Machine-learning estimates, not calculations

| Compound | Functional | Remark | Interfacial work of separation [J m⁻²] |
|---|---|---|---|
| R-3m B6As(10-11) on Pn-3m Cu2O(110) | ML-estimated r2SCAN+rVV10 | - | 1.62 |
| film of Pd(001) on diamond-type C(110) | ML-estimated r2SCAN+rVV10 | this method failed its lab check | 4 |
| P63/mmc V2GaC(10-10) on P3m1 CuScS2(11-20) | ML-estimated r2SCAN+rVV10 | this method failed a lab check: work of separation | 1.03 |
| Cc Cu2SiS3(010) with a P-3m1 TiTe2(0001) overlayer | ML-estimated r2SCAN+rVV10 | this method failed a lab check: work of separation | 0.21 |